LuCuS2 (P3m1, trigonal) was studied in ML-DFT-r2SCAN, where its hole mass equals 0.80 m_e.
NaCaCrH6 (F-43m) was studied in ML-DFT-r2SCAN, where its hole mass equals 30.6 m_e.
Within ML-DFT-r2SCAN, Rb12Sc3In11O26 (R3, rhombohedral) is found to have a hole mass of 5.0 m_e.
CaSnS2 (P21/m, monoclinic) was studied in ML-r2SCAN+rVV10, where its hole mass equals 0.215 m_e.
Within ML-r2SCAN+U, GdNiGa5O10 (P21/c, monoclinic) is found to have a hole mass of 7.5 m_e.
Li5Pr4Si4O16F (P3221, trigonal) was studied in ML-DFT-r2SCAN, where its hole mass equals 7.9 m_e.
Within ML-r2SCAN+rVV10, C14H16N2O2 (P21, monoclinic) is found to have a hole mass of 7.4 m_e.
Zn2TiO4 (P4322) was studied in ML-DFT-r2SCAN, where its hole mass equals 2.76 m_e.
TlReH2Br8 (P-1, triclinic) was studied in ML-r2SCAN+rVV10, where its hole mass equals 2.40 m_e.
Within ML-r2SCAN+rVV10, Sr2Pb2TeSe3 (P1, triclinic) is found to have a hole mass of 0.41 m_e.
Within ML-r2SCAN+rVV10, C8H11Cl2N3O4 (P-1) is found to have a hole mass of 8.9 m_e.
PbN2Br2 (C2/m, monoclinic) was studied in ML-r2SCAN+rVV10, where its hole mass equals 2.10 m_e.
Li4Si2S5 (P-1, triclinic) was studied in ML-DFT-r2SCAN, where its hole mass equals 1.56 m_e.
Within ML-DFT-r2SCAN, AlTaO4 (P3121) is found to have a hole mass of 7.4 m_e.
RbCuCoO2 (Fmmm, orthorhombic) was studied in ML-r2SCAN+U, where its hole mass equals 3.5 m_e.
Sr2ScPaP4 (P2/m) was studied in ML-r2SCAN+rVV10, where its hole mass equals 0.52 m_e.